Rough figures, taken from calculations and perturbed at random.

We report the approximate HSE transition level above valence band (+2/0) for P on the N site complexed with an interstitial Be atom in GaN (gallium mononitride) (remark: the host may rearrange around P_N–Be_i(0)) as about 3.3 eV.
Approximate HSE predicts the conduction band offset (GaAs less Ge) for the interface between the GaAs film and the Ge(110) substrate to be about -0.08 eV.
Estimated segregation energy per defect for the Co Σ11(113) grain boundary with S substituted at the tight site (approximate r2SCAN (VASP, cutoff ev: 450, mesh ang: 32)): about -0.32 eV.
The approximate HSE data give the binding energy (positive if they attract) (between neutral defects) for As on the Ge site complexed with F on the O site in argutite (germanium(IV) oxide) as 1.9 eV.
The predicted lowest energy found relative to the nearest pair (charge +2, 5.39 Å apart) for Y on La's site next to a vacancy of O in hexagonal La2O3 (P-3m1), using approximate r²SCAN, is 0.4 eV.
The hole barrier from the first layer into the second obtained with approximate HSE06 with spin–orbit coupling for the In$_{x}$Al$_{1-x}$P (x = 0.9375)/In$_{x}$Al$_{1-x}$As (x = 0.5625) heterojunction, strained to InP (001) is about -0.12 eV.
The predicted segregation energy (from the interior of Al0.5Ga0.5As) for Sc in place of Al or Ga at the interface of Al0.5Ga0.5As on GaAs(001) (0.78×10¹⁴ per cm²), using approximate r²SCAN, is 0.01 eV.
Next is Pt diffusing interstitially in bixbyite scandium sesquioxide (q=+2), where approximate r²SCAN puts the migration barrier (in all three dimensions) at about 1.43 eV.
The binding energy (positive if they attract) (As_Ga(0) + N_As(0) → As_Ga–N_As(0)) that approximate HSE assigns to As on Ga's site next to N on As's site in zinc-blende GaAs (F-43m) is about 0.81 eV.
Result for vacancy-assisted diffusion of substitutional Pd on Ag sites in Ag (metallic silver), approximate r²SCAN level, activation energy of diffusion: about 1.87 eV.
Checked the approximate HSE segregation energy (from the interior of Si0.75Ge0.25) for the Si$_{0.75}$Ge$_{0.25}$/Si(110) heterostructure with an interfacial Ge or Si atom replaced by S (1.19×10¹⁴/cm²) (remark: the alloy is an ordered stand-in) and got 0.08 eV.
Note on La on the Hf site complexed with S on the O site in monoclinic hafnium(IV) oxide (P2$_{1}$/c) (remark: a level of La_Hf–S_O may be missing): metastable transition level below conduction band (+1/0) with approximate HSE is 3.3 eV.
Within the approximate HSE06 with spin–orbit coupling approximation, the electron barrier from the first layer into the second for the In$_{x}$Ga$_{1-x}$As (x = 0.5)/AlAs$_{1-x}$Sb$_{x}$ (x = 0.4375) heterojunction, strained to AlAs$_{0.5625}$Sb$_{0.4375}$ (001) takes the value about 0.72 eV.
